At the ML-r²SCAN level, non-crystalline Zr₈₆Al₁₀B₄ (remark: a learned potential made the glass) shows a formation energy E_f of -0.02 eV atom⁻¹.

At the ML-r²SCAN+rVV10 level, TiO₂/La₂O₃-doped Al₂O₃ glass (13.1 mol% TiO₂ and 10.3 mol% La₂O₃) (remark: a learned potential made the glass) shows a formation energy E_f of -3.31 eV atom⁻¹.

According to ML-r²SCAN+rVV10, Nb₂O₅-La₂O₃-TiO₂-WO₃ glass (21.1 mol% Nb₂O₅, 21.1 mol% WO₃ and 19.7 mol% La₂O₃, balance TiO₂) (remark: a learned potential made the glass) has a formation energy E_f of -3.14 eV atom⁻¹.

At the ML-r²SCAN level, amorphous Co82B11Pb5P2 (remark: a learned potential made the glass) shows a formation energy E_f of 0.11 eV atom⁻¹.

According to ML-r²SCAN+rVV10, amorphous Hf20Ga48Se32 (remark: a learned potential made the glass) has a formation energy E_f of -0.51 eV atom⁻¹.

At the ML-r²SCAN+rVV10 level, Nb₂O₅/Bi₂O₃-doped HfO₂ glass (9.4 mol% Nb₂O₅ and 1.1 mol% Bi₂O₃) (remark: a learned potential made the glass) shows a formation energy E_f of -3.54 eV atom⁻¹.

At the ML-r²SCAN+rVV10 level, Ta₂O₅-Al₂O₃-SiO₂ glass (16.2 mol% Al₂O₃ and 9.5 mol% SiO₂, balance Ta₂O₅) (remark: a learned potential made the glass) shows a formation energy E_f of -3.04 eV atom⁻¹.

According to ML-r²SCAN+rVV10, amorphous Ni71Al29 oxynitride with 20% N (remark: a learned potential made the glass) has a formation energy E_f of -1.71 eV atom⁻¹.